Neural-network predictions for real and hypothetical materials (not first-principles results):

When PrEr2O4Br (space group P4/mmm) is calculated with ML-r2SCAN, the specific heat c_v at 298 K is 0.271 kJ/(kg K).

When tetragonal Li2CuTeSe4 (space group I-42m) is calculated with ML-r2SCAN+rVV10, the specific heat c_v at 298 K is 0.359 kJ/(kg K).